Machine-learning estimates, not calculations

1. N4Si3 (space group P6_3/m, no. 176), interstitial Ta (Ta_i) diffusion, β-phase, neutral charge state: surrogate DFT (r2SCAN) migration barrier 1.09 eV
2. Al2O3 (space group R-3c, no. 167), interstitial Y (Y_i) diffusion, corundum, 3+ charge state: ML-estimated DFT (r2SCAN) migration barrier 3.8 eV
3. diamond cubic Si (space group Fd-3m), interstitial Co next to interstitial F: ML-hybrid DFT (HSE06) binding energy Eb for Co_i^{+} + F_i^{+} -> (Co_i–F_i)^{2+} (positive if bound) -0.14 eV
4. HfO2 (space group Pca2_1, no. 29), (Fe_Hf + F_O) complex: ML-hybrid DFT (HSE06) binding energy Eb for F_O^{-} + Fe_Hf^{2-} -> (F_O–Fe_Hf)^{3-} (positive if bound) 0.45 eV
5. monoclinic O2Zr, (N_i + W_Zr) complex: surrogate hybrid DFT (HSE06) binding energy Eb for W_Zr^{-} + N_i^{2-} -> (W_Zr–N_i)^{3-} (positive if bound) 0.17 eV
6. zinc-blende AlAs (space group F-43m), Ga on Al's site next to Ni on Al's site: surrogate hybrid DFT (HSE06) binding energy Eb for EF = Ev + Eg/2 (positive if bound) 0 eV
7. CSi (space group P6_3mc, no. 186), vacancy-assisted diffusion of substitutional Bi on C sites, 4H, 1- charge state: ML-predicted DFT (r2SCAN) migration barrier 4.89 eV
8. TeZn (space group F-43m, no. 216), interstitial Zr (Zr_i) diffusion, zinc-blende, 1+ charge state: ML-DFT (r2SCAN) migration barrier 1.56 eV
9. monoclinic Ga2O3, (O_Ga + Mo_Ga) complex: surrogate hybrid DFT (HSE06) (remark: shallow levels aren't counted) (3+/2+) triple donor level above the valence band 1.52 eV
10. zinc-blende InP, (Sr_In + Li_In) complex: estimated hybrid DFT (HSE06) binding energy Eb for p-type limit, EF = Ev (positive if bound) 0.97 eV
11. AsGa (space group F-43m, no. 216), interstitial Si (Si_i) diffusion, zinc-blende, 1+ charge state: surrogate hybrid DFT (HSE06) migration barrier 0.9 eV
12. tetragonal GeO2, (Zr_Ge + Sn_Ge) complex: ML-estimated hybrid DFT (HSE06) binding energy Eb for p-type limit, EF = Ev (positive if bound) -0.01 eV